{"compound": "SnAl₄GaRh₆", "space_group": "Immm, orthorhombic", "system": "(001) face", "method": "ML-RPBE", "adsorption energy of H by RPBE [eV]": 0.0}
{"compound": "SiBAsO₆", "space_group": "P2₁/c, monoclinic", "system": "(010) face, from the bulk band edges", "method": "ML-r²SCAN", "ionization energy [eV]": 9.4}
{"compound": "Ga₂₀Mg₂Na₄S₃₃F₂", "space_group": "R-3m, rhombohedral", "method": "ML-r²SCAN", "bulk modulus [GPa]": 44}
{"compound": "Co₃MnAs₄", "space_group": "Pm, monoclinic", "system": "(010) face", "method": "ML-r²SCAN", "work function [eV]": 4.9}